| crystal | space group | case | method | remark | result |
|---|---|---|---|---|---|
| amorphous W70Ni26Pt4 | - | - | ML-DFT (r2SCAN) | a learned potential made the glass | mean coordination 12.5 |
| Cu4CoO3 | P-4m2 | - | ML-DFT (r2SCAN) | - | lead of parallel spins over the best other order -48 meV per magnetic atom |
| Ag6NiF12 | R-3 | - | ML-DFT (r2SCAN) | - | Poisson ratio 0.394 |
| trigonal SrMg2As2 | P-3m1 | absolute temperature 300 K | ML-DFT (r2SCAN) | - | lattice thermal conductivity 8.1 W/(m K) |
| K2Mo3O10 | C2/c | - | ML-r2SCAN shifted to the HSE06 gap | - | birefringence at long wavelengths 0.062 |
| CuIrO4 | Cmmm | - | ML-DFT (r2SCAN) | - | largest atomic moment 0.56 μB |
| trigonal Rh3Hg | P-3m1 | - | ML-DFT (r2SCAN) | - | magnetic moment 0.001 μB per atom |
| tetragonal Sr5Ga2Sn | I4/mcm | - | ML-DFT (r2SCAN) | - | predicted band gap with spin-orbit coupling 0.00 eV |